Machine-learning estimates, not calculations

[ML-r²SCAN+rVV10] film of ZrN (100) (Fm-3m) on SrZrO3 (110) (Pm-3m) (remark: this method failed a lab check: work of separation): work per unit area to separate the interface into two free surfaces = 1.46 J/m²
[ML-r²SCAN+rVV10] P2/c ScTaO4(110) on C2/m BaBiO3(10-1): work per unit area to separate the interface into two free surfaces = 1.24 J/m²
[ML-r²SCAN+rVV10] film of CuAlS2 (101) (I-42d) on ZnSe (110) (F-43m): work per unit area to separate the interface into two free surfaces = 0.7 J/m²
[ML-r²SCAN+rVV10] film of Ti5Si3 (10-10) (P63/mcm) on ZrB12 (110) (Fm-3m): work per unit area to separate the interface into two free surfaces = 5.17 J/m²
[ML-r²SCAN+rVV10] P63/mmc BaAgSb(10-12) on Pnma YCuS2(100): work per unit area to separate the interface into two free surfaces = 0.62 J/m²
[ML-r²SCAN+rVV10] film of ErMg (110) (Pm-3m) on Co2AlSi2 (11-20) (P-3m1): work per unit area to separate the interface into two free surfaces = 3.07 J/m²
[ML-r²SCAN+rVV10] film of Cr (100) (Im-3m) on AgAlS2 (110) (I-42d) (remark: this method failed a lab check: work of separation): work per unit area to separate the interface into two free surfaces = 1.78 J/m²
[ML-r²SCAN+rVV10] film of VTc (110) (Pm-3m) on LaOF (101) (P4/nmm) (remark: this method failed a lab check: work of separation): work per unit area to separate the interface into two free surfaces = 1.37 J/m²
[ML-r²SCAN+rVV10] film of ZnGa2Se4 (100) (I-4) on CdCN2 (01-12) (R-3m): work per unit area to separate the interface into two free surfaces = 0.24 J/m²
[ML-r²SCAN+rVV10] film of NaInSe2 (10-14) (R-3m) on La2O2Te (102) (I4/mmm): work per unit area to separate the interface into two free surfaces = 0.7 J/m²
[ML-r²SCAN+rVV10] film of TaIr3 (111) (Pm-3m) on InSb (111)A (F-43m) (remark: this method failed a lab check: work of separation): work per unit area to separate the interface into two free surfaces = 2.5 J/m²
[ML-r²SCAN+rVV10] film of Co2Al9 (001) (P21/c) on TiNiSn (110) (F-43m) (remark: this method failed a lab check: work of separation): work per unit area to separate the interface into two free surfaces = 3.08 J/m²
[ML-r²SCAN+rVV10] film of ThSe (100) (Fm-3m) on MgAu (100) (Pm-3m): work per unit area to separate the interface into two free surfaces = 1.64 J/m²
[ML-r²SCAN+rVV10] R-3m Sr2NI(10-14) on I-42d CuInTe2(110): work per unit area to separate the interface into two free surfaces = 0.62 J/m²
[ML-r²SCAN+rVV10] I4/mmm NbGa3(001) on Pm-3m Cu3Au(111): work per unit area to separate the interface into two free surfaces = 2.8 J/m²
[ML-r²SCAN+rVV10] film of TaN (10-11) (P-6m2) on CoSn (20-21) (P6/mmm): work per unit area to separate the interface into two free surfaces = 3.41 J/m²
[ML-r²SCAN+rVV10] film of TiAlN2 (110) (P4/mmm) [rock salt (100)] on ScAl3 (110) (Pm-3m): work per unit area to separate the interface into two free surfaces = 1.43 J/m²
[ML-r²SCAN+rVV10] Pmmn TaNi3(010) on P63/mmc InSe(0001) (remark: this method failed a lab check: work of separation): work per unit area to separate the interface into two free surfaces = 1.55 J/m²
[ML-r²SCAN+rVV10] film of PtGe2 (110) (Pnnm) on Hf (0001) (P63/mmc): work per unit area to separate the interface into two free surfaces = 3.42 J/m²
[ML-r²SCAN+rVV10] P6/mmm YCo5(0001) on I4/mmm Pa(110): work per unit area to separate the interface into two free surfaces = 5.01 J/m²
[ML-r²SCAN+rVV10] film of NbC (100) (Fm-3m) on Re (10-10) (P63/mmc): work per unit area to separate the interface into two free surfaces = 3.68 J/m²
[ML-r²SCAN+rVV10] P-43m Cu3TaS4(100) on P43212 SiO2(001): work per unit area to separate the interface into two free surfaces = 1.37 J/m²
[ML-r²SCAN+rVV10] film of AuZn (110) (Pm-3m) on ScSi (010) (Cmcm): work per unit area to separate the interface into two free surfaces = 2.38 J/m²
[ML-r²SCAN+rVV10] film of MoSe2 (0001) (P63/mmc) on RbPrSe2 (0001) (R-3m): work per unit area to separate the interface into two free surfaces = 0.3 J/m²